Machine-learning estimates for possibly hypothetical materials (not calculations).

Compound & Symmetry & Functional & C$_{44}$ [GPa] \\
\hline
La(SeO4)F & C2/m & ML-r2SCAN & 12.0 \\
Pt2ZrGa & P63/mmc & ML-r2SCAN & 61.5 \\
Se$_{10}$Si$_7$ & R32, no. 155 & ML-r2SCAN+rVV10 & 10.3 \\
Ir$_2$RhSc & P4/mmm, no. 123 & ML-r2SCAN & 166.3 \\
Al$_2$CoCuTi$_2$V$_2$ & P$\bar{4}$m2, no. 115 & ML-r2SCAN & 112.8 \\
GeTa$_2$Zr & Cmcm, no. 63 & ML-r2SCAN & 89.7 \\
InMg$_2$Ru$_3$ & P4/mmm, no. 123 & ML-r2SCAN & 91.6 \\
Mg6Pd2Ag & P4/ncc & ML-r2SCAN & 42.4 \\
IrPtSnY & R3m, no. 160 & ML-r2SCAN & 49.2 \\
CoO$_4$Pr$_2$ & Cmce, no. 64 & ML-r2SCAN+U & 64.4 \\
In$_{19}$Se$_{18}$ & P$\bar{3}$m1, no. 164 & ML-r2SCAN+rVV10 & 9.0 \\
LaPd2Pt3 & P6/mmm & ML-r2SCAN & 66.2 \\
C$_3$Ca$_2$Mn$_2$ & C2/m, no. 12 & ML-r2SCAN & 46.6 \\
C$_5$H$_4$CdN$_2$O$_5$ & P2$_1$/c, no. 14 & ML-r2SCAN+rVV10 & 15.0 \\
Ga$_4$Ir$_7$Ni & P$\bar{3}$m1, no. 164 & ML-r2SCAN & 93.2 \\
Al$_2$CuO$_{14}$P$_4$ & P2$_1$/c, no. 14 & ML-r2SCAN & 67.0 \\